Machine-learning estimates for real and hypothetical materials (not calculations)

1L-HfS2 on a TiC (100) electrode / ML-r2SCAN+rVV10 / Wad (unrelaxed) 0.53 J m⁻²
YAs5Ge(001) in P4/mmm / ML-RPBE / energy of oxygen adsorption with the revised Perdew–Burke–Ernzerhof (RPBE) functional 0.45 eV
ordered SrGa0.5Al0.5 in Cmcm / ML-r²SCAN / ħω_p 2.76 eV
1L-GeS on a Nb2CS2 electrode / ML-r2SCAN+rVV10 / Wad (unrelaxed) 0.35 J m⁻²
MgRh on a β-Ga2O3 (001) substrate / ML-r²SCAN / energy per unit interface area -0.71 J m⁻²
Fd-3m YNi2(111) on R-3m RbTmS2(0001) / ML-r2SCAN+rVV10 with HSE06 band edges (remark: this method failed a lab check; 4f levels left out) / n-type SBH 2.73 eV
RhBaSeO6 in P312 / ML-HSE06 / predicted bandgap energy 1.83 eV
TaRbKF7 in P1 / ML-r²SCAN / incompressibility 21.3 GPa